Machine-learning estimates, not calculations

crystal  space group  case  method  result
monoclinic HfO2  -  extra, interstitial Li atom beside Ta on the Hf site  ML-predicted HSE06  association energy for Ta_Hf(+1) + Li_i(+1) → Ta_Hf–Li_i(+2) -0.13 eV
alpha-quartz SiO2  P3221  K on Si's site next to interstitial F  ML-predicted HSE06  binding energy of the -2 complex 1.39 eV
α-Al2O3  -  C_Al-Ni_Al pair  ML-HSE06  binding energy (positive if they attract) (Fermi level at mid-gap) 1.18 eV
4H-SiC  -  Cl_C-Co_i complex  ML-estimated HSE06  binding energy (positive if they attract) (between neutral defects) 1.37 eV
bixbyite In2O3  -  C_In-Cl_i pair  estimated HSE06  charge-conserving binding energy for C_In(+1) + Cl_i(+1) + 2 e⁻ → C_In–Cl_i(0) 1.09 eV